# Output of a DFT surrogate for possibly hypothetical materials (not calculations)

formula, space group, system, method, E_f (close antisite pair) [eV]
Cr5Si3B, P63/mcm, "B and Si on each other's sites, charge: 0", ML-DFT (r2SCAN), 2.32
Sr2Pd, Pnma, "Pd and Sr on each other's sites, charge: 0", ML-DFT (r2SCAN), 3.12
Y10Zn3InS5, C2/m, "Y and S on each other's sites, charge: 0", ML-r²SCAN+rVV10, 4.64
Y2TeO6, P42/mnm, "Y and Te on each other's sites, charge: 0", ML-r²SCAN+U, 3.38
Bi2Se2Te, R-3m, "Te and Se on each other's sites, charge: 0", ML-r²SCAN+rVV10, 0.14
Mn6Pt3Sn, P21/m, "Pt and Sn on each other's sites, charge: 0", ML-DFT (r2SCAN), 0.44
Fe4GaBa3, Pmmm, "Ba and Ga on each other's sites, charge: 0", ML-DFT (r2SCAN), 2.10
MnNi3, I4/mmm, "Mn and Ni on each other's sites, charge: 0", ML-DFT (r2SCAN), 0.52
Fe2CoNi3Rh, P4/mnc, "Ni and Rh on each other's sites, charge: 0", ML-DFT (r2SCAN), -0.12
MgCu2O4, I41/amd, "Mg and Cu on each other's sites, charge: 0", ML-r²SCAN+U, 1.35
MoB2O6, Ibam, "O and Mo on each other's sites, charge: 0", ML-DFT (r2SCAN), 9.23
Ru3Al2Ni4, C2/m, "Al and Ni on each other's sites, charge: 0", ML-DFT (r2SCAN), 0.33